BaZnGeSe4 (space group No. 40); ML-r2SCAN with spin–orbit coupling; r2SCAN band gap with spin-orbit coupling: 1.87 eV